## Ga2CrO5 (space group C2/c, No. 15)
ML-r²SCAN+U results
vibrational free energy at 600 K: -21 meV per atom